Estimates for ideal, clean interfaces

P63/mmc Ru(0001) on Fm-3m PtSn2(110) by ML-predicted r2SCAN+rVV10 → separation work 2.89 J/m2
Pmn21 TaIrTe4(001) on P63mc ZnS(10-10) by ML-predicted r2SCAN+rVV10 (remark: this method failed a lab check: work of separation) → separation work 0.44 J/m2
Pm-3m LaPb3(100)/Fd-3m LaRu2(100) interface by ML-predicted r2SCAN+rVV10 → separation work 2.01 J/m2
P6_3/mmc Ti(0001)/Cmc2_1 MoP2(021) interface by ML-predicted r2SCAN+rVV10 → separation work 4.25 J/m2
interface between Zn(0001) and HfSi(210) by ML-predicted r2SCAN+rVV10 (remark: this method has passed no lab check, and failed one on pairs that react) → ideal work of separation (W_sep) 1.88 J/m2
Cmcm NbB(010) on P63mc AlN(10-10) by ML-predicted r2SCAN+rVV10 (remark: this method failed a lab check: work of separation) → separation work 2.96 J/m2
Cmcm HfSi2(001)/P-6m2 MoP(10-11) interface by ML-predicted r2SCAN+rVV10 → separation work 3.33 J/m2
interface between Pb(111) and 4H-type SiC(10−10) by ML-predicted r2SCAN+rVV10 (remark: this method failed its lab check) → ideal work of separation (W_sep) 1.85 J/m2